Estimates, from a fitted model

# ML-estimated band gap [eV]; ML-estimated ΔH_f [eV/at.]; ML-estimated average volume per atom [Å³/atom]; ML-estimated bulk modulus [GPa]; ML-estimated total thermal conductivity [W/(m K)]
Ba3CaS4: 3.68 -2.39 30.1 49.0 2.79
Na2AlZnI7: 4.11 -1.05 39.0 11.1 0.433
ErNb0.08Fe0.92O3: 2.13 -2.92 11.28 187 4.19
TbZn2O5: 3.48 -2.21 12.20 146 2.86
Zn2Fe0.2V3.8Te3O18: 2.16 -1.85 12.84 65 1.62
Ga0.5121In0.027Lu3Te4: 0.90 -1.37 30.5 46.8 1.09
Lu2FeGeN4: 1.52 -1.09 12.86 163 6.2
TeSeSb: 0.73 -0.15 29.5 32.0 1.02